ML estimates for known or invented materials (not first-principles results)

With ML-r²SCAN+U, we obtain for a (10$\bar{1}$4) slab of FeCoHo$_2$O$_6$ (R$\bar{3}$, no. 148) an average surface stress (f$_{xx}$ + f$_{yy}$)/2 (positive in tension) of 2.20 N/m.
Calculations on ZnNb$_5$ (Cmmm, no. 65) with ML-DFT-r2SCAN yield a best-axis ρλ of 7.1 ×10⁻¹⁶ Ω m².
With ML-r²SCAN, of the electrons alone, at long wavelengths, we obtain for Ti$_5$Mg$_2$O$_{12}$ (Ima2, no. 46) a refractive index anisotropy (Δn) of 0.152.
Calculations on Ir$_4$HfGe$_2$ (P4$_2$/mnm, no. 136) with ML-DFT-r2SCAN yield a mean-field transition temperature T$_{MF}$ of 61 K.
Calculations on AuRh$_2$Nb$_3$ (Fmm2, no. 42) with ML-DFT-r2SCAN yield a Ranganathan–Ostoja-Starzewski anisotropy index of 0.99.
Calculations on amorphous W$_{70}$Co$_{12}$Nb$_7$B$_{11}$ with ML-DFT-r2SCAN (remark: a learned potential made the glass) yield a bond length averaged over all bonds of 2.771 angstrom.
With ML-r²SCAN + spin-orbit coupling, we obtain for Al$_6$CaO$_{10}$ (Cm, no. 8) a magnitude of the valence-band spin splitting of 0.03 meV.
With ML-DFT-r2SCAN, we obtain for Co$_8$Cr$_3$Ti$_6$La$_4$Si$_{12}$ (I$\bar{4}$, no. 82) an unscreened intraband plasma energy of 1.37 eV.
Calculations on GaIrAl (P6$_3$/mmc, no. 194) with ML-DFT-r2SCAN yield an ω$_p$,max of 7.70 eV.
With ML-r²SCAN+U, we obtain for the GaMoO6Zn2 (001) surface (P2_1/c) an E − E$_{VBM}$ of occupied surface states of 0.199 eV.
Calculations on Ra2CoO3 (C2/c) with ML-DFT-r2SCAN yield a conduction-band density-of-states effective mass of 2.40 m_e.
With ML-r²SCAN+rVV10 shifted to the HSE06 gap, we obtain for Se2IBr (C2/c) a photon energy at which the direct absorption coefficient reaches 1 μm⁻¹ of 1.55 eV.
Calculations on SnCaBr3 (Pnma) (at 300 K) with ML-r²SCAN+rVV10 yield a percentage contribution of four-phonon processes to the scattering of heat-carrying phonons of 18.8.
With ML-DFT-r2SCAN, we obtain for CuRhTi (Cmcm, no. 63) a visible light transmission (VLT) through a 10 nm film of 18.3 %.
With ML-DFT-r2SCAN, we obtain for YMn8Ga11 (I4/mmm) an imaginary part of the dielectric constant due to interband transitions at 2 eV of 21.2.
Calculations on KAl(CO3)(OH)2 (Cmcm) with ML-DFT-r2SCAN yield an energy spacing of the two uppermost valence bands of 0.007 eV.